ML-r2SCAN with hybrid band edges gives the a-Ti$_{0.6}$Be$_{0.4}$O$_{0.97}$N$_{0.42}$/4H-SiC heterojunction (remark: a learned potential made the glass; this method failed a lab check) a CBO (Ti$_{0.6}$Be$_{0.4}$O$_{0.97}$N$_{0.42}$ relative to 4H-SiC) of -0.7 eV.
ML-r2SCAN+rVV10 predicts that amorphous Si58Co42 oxynitride with 9% N (remark: a learned potential made the glass) has a formation energy per atom (E$_{form}$) of -2.4 eV/atom.
ML-r2SCAN+U and HSE06 predicts that hexagonal Li$_{2}$GeMo$_{3}$O$_{8}$ in P6$_{3}$mc has a static dielectric constant κ of 13.
ML-DD-RSH-CAM predicts that a Ni-site vacancy in orthorhombic NiInAlO$_{4}$ in Cmcm (remark: further charges may be stable) has an acceptor ionization energy (0/-) of 2.3 eV.
ML-r²SCAN gives orthorhombic CaAlO(BO$_{3}$) in Ccc2 an effective hole mass of 11 m0.
ML-r²SCAN predicts that tetragonal La$_{6}$MnCu$_{3}$Pt$_{6}$Rh$_{4}$ in P4/mmm has a ħω_p of 3.2 eV.
ML-r²SCAN predicts that TbFe4Al8 in I4/mmm, tetragonal has a ħω_p of 3.8 eV.
ML-r²SCAN gives orthorhombic Sc$_{2}$Rh$_{2}$Zn in Immm a G of 36 GPa.
ML-r2SCAN+rVV10 gives amorphous (GeO$_{2}$)$_{0.42}$(TiO$_{2}$)$_{0.31}$(HfO$_{2}$)$_{0.21}$(SrO)$_{0.06}$ (remark: a learned potential made the glass) a dens. of 5.1 g cm⁻³.
ML-r²SCAN gives rhombohedral LaPdCuZn in R3m a bulk modulus B$_{0}$ of 81 GPa.
ML-r2SCAN+rVV10 predicts that half-Heusler DyNiSb(100) deposited on tetragonal LaOF(101) (remark: this method failed a lab check) has a work of separation (WoS) of 1.2 J/m^2.
ML-r2SCAN+rVV10 gives hexagonal Cd(0001) deposited on rhombohedral LaCuO$_{2}$(01$\bar{1}$2) (remark: this method failed a lab check) a work of separation (WoS) of 0.6 J/m^2.